Formula	Space group	Functional	Plasmonic quality −ε1/ε2 at 633 nm
monoclinic Mg2Ag6Sn	C2/m, No. 12	ML-r²SCAN	0.9
trigonal Ba2PdAu3Ge4	P-3m1, No. 164	ML-r²SCAN	0.4
tetragonal Sr2CuAu3Al4	P-4m2, No. 115	ML-r²SCAN	0.7
tetragonal Y2Ag4Ge3	I-42m, No. 121	ML-r²SCAN	0.1
rhombohedral Ba2YMg9	R-3m, No. 166	ML-r²SCAN	0.5
tetragonal La2PtCu4Ga3	P-4m2, No. 115	ML-r²SCAN	0.6
cubic HfNi4Au	F-43m, No. 216	ML-r²SCAN	0.5
Ho3Ni5Mo2Rh2Au15	Cmcm	ML-r²SCAN	0.2